Compound	Symmetry	System	Method	Remark	Result
Rb7TlTeSe3	Pna21	carriers: electrons	ML-HSE06 with spin-orbit coupling where it matters, over all directions	-	mean electron effective mass 0.84 m_e
film of CuZn(110) on CaSnO3(001)	-	-	ML-r²SCAN+rVV10	this method failed a lab check	work of separation 1.43 J/m²
CrAlCaO4	R3	-	ML-r2SCAN	-	static dielectric constant 11.3
amorphous tantalum titanium hafnium oxide (Ti/(Ta+Ti+Hf) = 0.31, Hf/(Ta+Ti+Hf) = 0.16)	-	-	ML-r²SCAN+rVV10	a learned potential made the glass	formation energy -3.21 eV/atom
tin	Im-3m	tungsten dissolved at low concentration	ML-r2SCAN	-	heat of solution from its element 3.03 eV
β-Al1.5In0.5O3–β-Al0.75Ga1.25O3 heterointerface, pseudomorphic on β-AlGaO3(010)	-	-	an ML model of a dielectric-dependent hybrid + SOC	this method failed a lab check	hole barrier from the first layer into the second -0.23 eV
Pt3Sn(111) on HfO2(210) (polar orthorhombic hafnia structure)	-	-	ML-r²SCAN+rVV10	this method failed a lab check	work of separation 1.35 J/m²
sodium chromite(101) surface	Pnma	-	ML-r2SCAN	-	ionization energy 2.53 eV
Al6BiTi17	Amm2	-	ML-r2SCAN	-	formation energy -0.26 eV/atom
amorphous As30Sb18Se38Te14	-	-	ML-r²SCAN+D3	a learned potential made the glass	formation energy -0.03 eV/atom
TaIr3–InGaP2(001) interface	-	-	ML-r²SCAN with HSE06 band edges	this method failed a lab check	electron barrier 0.74 eV
NbW4	R-3m	(12-35) surface	ML-r2SCAN	-	surface energy 3.59 J/m2